Estimated by a model fitted to DFT

1. PrHg(110)/Te(10-10) interface: ML-estimated r²SCAN+rVV10 (remark: this method failed a lab check: work of separation) ideal work of separation 1.74 J/m^2